To the reader: each result here is what a machine-learned model estimates the named functional would give, not a calculation or measurement. Some random noise has been added.

For a vacancy whose nearest neighbours include one Se in diamond cubic Si (Fd-3m) after capturing interstitial N, estimated HSE06 hybrid DFT gives the attachment energy (one extra neutral interstitial joining a neutral cluster, positive if bound) as about 4.3 eV.
With exchange and correlation described by estimated r2SCAN meta-GGA, the relaxed work of separation (cost per unit area of detaching the film, with the impurity on the more favourable face) for the CoAl(110)/MgO(001) (rock salt type) stack with C at a dose of 5.7e14 cm^-2 between the layers (remark: not checked against measurements) is 0.50 J/m2.
For the Os(0001)-on-GeO₂(110) (rutile structure) interface carrying C at a dose of 7.0e14 cm^-2 (remark: not checked against measurements), we find the estimated r2SCAN meta-GGA relaxed interfacial work of separation to be about 0.77 J/m2.
This section concerns the Sb(Ge)-Ca(Si) complex in zinc-blende Si₀.₅Ge₀.₅ (ordered arrangement of the alloy atoms), whose binding energy E_b (neutral pair from neutral constituents, > 0 is attractive) in estimated HSE06 hybrid DFT is about 1.64 eV.
With exchange and correlation described by estimated r2SCAN meta-GGA, the relaxed separation work for the interface between In(101) and Al-terminated LiAlO₂(101) (γ-LiAlO2 type) containing S at a coverage of 0.56 ML (remark: not checked against measurements) is 1.1 J/m2.
Property: interstitial-to-cluster binding energy; system: the complex formed when the vanadium interstitial joins a cluster of two Zn substituted next to a vacancy in diamond-cubic Ge (Fd-3m) (remark: all defects neutral); estimated HSE06 hybrid DFT value: 2.16 eV.
In the case of Sb on Zr's site next to interstitial Cr in monoclinic ZrO2 (P21/c), the binding energy (positive if they attract) (between neutral defects) from estimated HSE06 hybrid DFT is 1.1 eV.
